Surrogate-model predictions for possibly hypothetical materials (not calculations).

[ML-r²SCAN] Sr₂Ti₆Pt₂Au (Cmmm): imaginary part of the interband dielectric function at 0.75 eV = 41.0
[ML-r2SCAN+rVV10 shifted to the HSE06 gap] NaCa₅Mg₂I₁₂Br₃ (P1̄): Δn(λ → ∞) = 0.0177
[ML-r²SCAN] Au₃MgSb₂ (I4/mmm): ratio of absorption cross-section to particle volume for a small sphere suspended in water at wavelengths of 400 to 700 nm = 10.2 μm²/μm³
[ML-r2SCAN+U shifted to the HSE06 gap] ordered MgNiSn₀.₅Ge₀.₅S₄ (Imma): n∞ = 2.62